Q: What does ML-DFT-r2SCAN give for orthorhombic Zr2CoPt in #26?
A: The elastic constant (C11) is 206 GPa.

Q: What does ML-DFT-r2SCAN give for orthorhombic Hf2Zn2In in #65?
A: The elastic constant (C11) is 194 GPa.

Task: estimate the ML-DFT-r2SCAN result for monoclinic Ba24In2Bi2Sb7Rh3Au14 in #10.
Answer: elastic constant (C11) 58 GPa

Q: What does ML-DFT-r2SCAN give for CaZnAgIn in F-43m?
A: The elastic constant (C11) is 71 GPa.

Q: What does ML-DFT-r2SCAN give for orthorhombic SrPdAu2Ge in #44?
A: The elastic constant (C11) is 120 GPa.

Q: What does ML-r2SCAN+U give for rhombohedral cobalt hexafluorozirconate in #148?
A: The elastic constant (C11) is 36 GPa.

Q: What does ML-r2SCAN+rVV10 give for La4SnGeS8 in Pbcn?
A: The elastic constant (C11) is 100 GPa.

Q: What does ML-DFT-r2SCAN give for tetragonal Lu4Nb2Cu4Se3SO9 in #99?
A: The elastic constant (C11) is 213 GPa.

Q: What does ML-DFT-r2SCAN give for Co2RhIn3 in P4/mmm?
A: The elastic constant (C11) is 196 GPa.

Q: What does ML-DFT-r2SCAN give for tetragonal BaZn3Si in #129?
A: The elastic constant (C11) is 109 GPa.

Q: What does ML-DFT-r2SCAN give for MgAg5Rh4 in P4/mmm?
A: The elastic constant (C11) is 196 GPa.

Q: What does ML-DFT-r2SCAN give for tetragonal Ti15Nb3Fe12GePd3 in #123?
A: The elastic constant (C11) is 238 GPa.